# Surrogate-model predictions for possibly hypothetical materials (not simulated directly)

ML-DFT (r2SCAN) predicts that PdAg2Cr4 [R-3m] has a plasma frequency of 2.8 eV.

ML-HSE06 with spin–orbit coupling predicts that Zn0.0625Cd0.9375Te/Zn0.0625Mg0.9375Te on InSb(001) (remark: this method failed a lab check) has an electron barrier from the first layer into the second of 0.9 eV.